Output of a DFT surrogate for possibly hypothetical materials

Crystal; Space group; Functional; Remark; Result
In0.0625Al0.9375Sb/InAs heterostructure grown on In0.875Al0.125As(001); -; ML-HSE06 + SOC; this method failed a lab check; band offset VBM(In0.0625Al0.9375Sb) − VBM(InAs) 0.33 eV
Sr10Bi3Sb2Au5; P-1, triclinic; ML-r2SCAN+rVV10; -; formation energy from the elements -1.00 eV/atom